Learned estimates of DFT results for materials that may not exist (not calculations):

ML-r2SCAN meta-GGA gives SnRuB$_{4}$ [P4/mmm] a shear modulus G of 98 GPa. ML-r2SCAN meta-GGA gives amorphous Ga46Zn29In25 oxide (remark: a learned potential made the glass) a dielectric constant κ (static) of 13.1. ML-r2SCAN meta-GGA gives BeGeP$_{2}$ [P6$_{3}$] (remark: without LO-TO splitting) a highest Γ-point phonon frequency of 600 cm⁻¹. ML-HSE06 hybrid DFT predicts that a substitutional O impurity at the P site in platinum diphosphide [Pa-3] (remark: further charges may be stable) has a charge-state transition level (0/1-) referenced to the VBM of 1.15 eV. ML-HSE06+SOC predicts that Si$_{0.78125}$Ge$_{0.21875}$/Si, coherently strained to (110)-oriented Ge (remark: this method failed a lab check) has a valence band discontinuity ΔE$_{v}$ (positive if higher in the first layer) of 0.11 eV. ML-r²SCAN+rVV10 gives an isolated In solute atom in bismuth [P6$_{3}$/mmc] a solution energy referenced to the solute's elemental chemical potential of 0.26 eV. ML-r2SCAN meta-GGA gives V$_{3}$B$_{2}$ on top of Ga$_{2}$AsSb (001) a γ$_{int}$ of 1.50 J/m². ML-HSE06+SOC gives Al$_{0.25}$Ga$_{0.75}$As$_{0.5}$P$_{0.5}$/In$_{0.4375}$Al$_{0.5625}$As, coherently strained to (001)-oriented Si$_{0.40625}$Ge$_{0.59375}$ (remark: this method failed a lab check) a conduction band discontinuity ΔE$_{c}$ (positive if higher in the second layer) of -0.07 eV. ML-r²SCAN+rVV10 gives CuC$_{10}$N$_{2}$H$_{8}$Cl$_{4}$ [P-1] a CBM effective mass of 19.3 mₑ. ML-r2SCAN meta-GGA predicts that the (1 1 2) surface plane of La$_{3}$Au$_{7}$Sn$_{4}$ [C2/m] has a WF of 3.93 eV. ML-r2SCAN meta-GGA predicts that a-Si$_{0.47}$Mg$_{0.31}$Al$_{0.22}$O$_{1.58}$ (remark: a learned potential made the glass) has an energy of formation per atom of -2.97 eV atom⁻¹. ML-r²SCAN+rVV10 gives F-43m AlSb(110) on Pm-3m Mg3NF3(100) (remark: this method failed a lab check) an ideal work of separation (W$_{sep}$) of 0.59 J/m².